Within ML-r2SCAN, Rb2GeBr4 (space group P21/m) is found to have a hole eff. mass of 3.04 mₑ. Mg4TlSbTe4 (space group Cmc21) (carriers: holes) was studied in ML-HSE06 with spin-orbit coupling where it matters, averaged at 300 K, over all directions, where its HSE06 mean hole effective mass mh* equals 0.74 mₑ. Within ML-r2SCAN+rVV10, C16H13N3As2 (space group P21) is found to have a hole eff. mass of 6.6 mₑ. Within ML-r2SCAN, SrAl2ThO6 (space group R32) is found to have a hole eff. mass of 1.90 mₑ.